Output of a DFT surrogate for real and hypothetical materials (not simulated directly)

[ML-DFT (r2SCAN)] Mg2(CH2O2P)(BO3) [Ama2, no. 40]: ε∞ = 2.33
[ML-hybrid DFT (HSE06)] Bi2FeYO6 [Cm, no. 8]: ε∞ = 5.05
[ML-r2SCAN+rVV10] amorphous Bi8Te4Se60S28 (remark: a learned potential made the glass): formation energy relative to the pure elements = 0.08 eV atom⁻¹
[an ML model of the study of adsorption in HSE06 (starting from r2SCAN's structures)] Hf4TlP3 (01-18) [R-3m, no. 166]: Ead of O using HSE06 = -1.90 eV
[ML-DFT (r2SCAN)] NdYGa2O6 [R32, no. 155] (remark: 4f levels left out): predicted Eg = 4.64 eV
[ML-PBE0] Ba4BeSnSi8B4O28 [Fmm2, no. 42]: predicted Eg = 6.18 eV
[ML-r2SCAN+rVV10] amorphous 55Ta2O5·34La2O3·11Ga2O3 (remark: a learned potential made the glass): formation energy relative to the pure elements = -3.23 eV atom⁻¹
[ML-r2SCAN with HSE06's shift] amorphous 63.9Ta2O5·23GeO2·13.1HfO2 (remark: a learned potential made the glass; this method failed a lab check): predicted Tauc gap = 4.76 eV
[ML-DFT (r2SCAN)] NiTi3B8 [P6/mmm]: formation enthalpy = -0.80 eV atom⁻¹
[ML-DFT (r2SCAN)] LaPrMgSi [F-43m], Mg and Si on each other's sites, charge: 0: site-exchange energy for two neighboring atoms = 0.13 eV
[an ML model of a learned potential] amorphous Si0.45Mg0.43Ti0.12O1.201N0.246: ρ_mass = 2.84 g/cm3
[ML-DFT (r2SCAN)] amorphous 72HfO2·20.4TeO2·7.5Ta2O5 (remark: a learned potential made the glass): zero-frequency dielectric constant = 18.4
[ML-DFT (r2SCAN)] Ag3PS4 [Pmn21, no. 31]: static dielectric constant κ = 9.5
[ML-HSE06 + SOC] InxGa1−xAs (x = 0.6875)/InxAl1−xAs (x = 0.9375) interface, (001) orientation, at the in-plane lattice constant of InP (remark: this method failed a lab check): Ev(In0.6875Ga0.3125As) - Ev(In0.9375Al0.0625As) = -0.05 eV
[ML-DD-RSH-CAM] Ca3Ti3In4Bi6Se26 [P-1, no. 2]: predicted Eg = 1.25 eV
[ML-DFT (r2SCAN)] amorphous 52.5SiO2·25Al2O3·22.5SrO (remark: a learned potential made the glass): predicted electronic gap counting tail states = 4.36 eV
[ML-DFT (r2SCAN)] HoRhIn5 [P4/mmm, no. 123] (remark: 4f levels left out): predicted Eg = 0.00 eV
[ML-r2SCAN+rVV10] Ni(111)/scheelite-structured LiYF4(112) interface (remark: this method failed a lab check): W_sep = 0.56 J/m^2
[ML-DFT (r2SCAN)] Ca3Au4In2Ga2 [P-3m1, no. 164]: predicted Eg = 0.00 eV
[ML-DFT (r2SCAN)] amorphous SiO2–HfO2 dielectric stack incorporating a layer of Ta–Po–O with cation fractions of 75% Ta and 25% Po (remark: a learned potential made the glass; this method failed a lab check; the HfO2 is largely crystalline): threshold voltage shift = -0.675 V
[ML-r2SCAN with HSE06's shift] amorphous Ge34Te29Se37 (remark: a learned potential made the glass; this method failed a lab check): predicted Tauc gap = 0.86 eV
[ML-r2SCAN+rVV10 with HSE06 band edges] CuAu(101)/rock salt-structured LiF(110) interface: electron Schottky barrier = 6.30 eV
[ML-r2SCAN+U] CsPbMoF6 [Imma, no. 74]: effective hole mass = 5.4 m_e
[ML-DFT (r2SCAN)] LaBiO3 [R-3c, no. 167] (remark: without LO-TO splitting): highest-frequency Γ mode without LO–TO splitting = 551 cm^-1
[ML-r2SCAN with hybrid band edges] a-Ta0.8Sn0.2O1.6/GaN gate stack (remark: a learned potential made the glass; this method failed a lab check): Ec(Ta0.8Sn0.2O1.6) - Ec(GaN) = 1.03 eV
[ML-r2SCAN+rVV10] Ba4BiI3 (010) [P2/c, no. 13]: workfunction = 2.10 eV
[ML-r2SCAN+rVV10] Pd(001)/Hf-terminated aluminium diboride-structured HfB2(0001) interface (remark: this method failed a lab check): W_sep = 5.77 J/m^2
[ML-r2SCAN with hybrid band edges] a-La0.8Hf0.2O1.6/4H-SiC gate stack (remark: a learned potential made the glass; this method failed a lab check): Ec(La0.8Hf0.2O1.6) - Ec(4H-SiC) = 0.29 eV
[ML-HSE06 + SOC] In0.25Al0.4375Ga0.3125N/InxAl1−xN (x = 0.0625) interface, (10−10) orientation, at the in-plane lattice constant of ZnO (remark: this method failed a lab check): Ec(In0.0625Al0.9375N) - Ec(In0.25Al0.4375Ga0.3125N) = 1.00 eV
[ML-r2SCAN+rVV10] Al3Sc(111)/zircon-structured YVO4(100) interface (remark: this method failed a lab check): W_sep = 0.97 J/m^2
[ML-HSE06 + SOC] InSb/In0.3125Al0.25Ga0.4375As0.125Sb0.875 interface, (110) orientation, at the in-plane lattice constant of Hg0.25Cd0.75Se (remark: this method failed a lab check): Ec(In0.3125Al0.25Ga0.4375As0.125Sb0.875) - Ec(InSb) = 0.16 eV
[ML-r2SCAN+rVV10] bilayer of VAgAs2S6 (remark: this method failed a lab check): work of separation W_sep = 0.288 J/m^2